ML-r²SCAN gives HfFeCo2 (R-3m) a Drude plasma energy ħΩ_p of 3.0 eV.